Machine-learning estimates, not calculations

estimated HSE gives a complex of Y at the Zr position and a Zr interstitial in monoclinic ZrO2 (remark: shallow levels aren't counted) a (-/0) CTL below the CBM of 0.48 eV.

ML-HSE predicts that a complex of Sb at the Hf position and Se at the O position in monoclinic ordered Hf0.5Zr0.5O2 (No. 7) (long-range-ordered alloy) (remark: shallow levels aren't counted) has a (3+/5+) CTL below the CBM of 4.62 eV.

surrogate HSE gives a complex of Mg at the Ga position and Sr at the In position in monoclinic InGaZnO4 (indium gallium zinc oxide) (No. 10) (long-range-ordered alloy) (remark: shallow levels aren't counted) a (2-/-) CTL below the CBM of 2.02 eV.